Estimated by a model fitted to DFT

alpha-aluminium oxide, substitutional Hf on the Al site neighboring substitutional Cu on the Al site
functional: estimated HSE06
remark: shallow levels aren't counted
transition level below conduction band (+2/+1): 7.97 eV

HfO2 [Pca21], Mn on Hf's site next to a vacancy of O
functional: ML-predicted HSE06
remark: shallow levels aren't counted
transition level below conduction band (-1/-2): 1.6 eV